A fitted model's guesses for materials that may not exist (not first-principles results)

Task: estimate the ML-r2SCAN meta-GGA result for a (201)-oriented NaPdSn surface (P4/nbm).
Answer: work function φ 3.32 eV

Q: What does ML-r2SCAN meta-GGA give for the Mg–Na exchange defect in Na2Mg3Si4O12 (R3m) (charge: 0)?
A: The formation energy of a close antisite pair is 1.38 eV.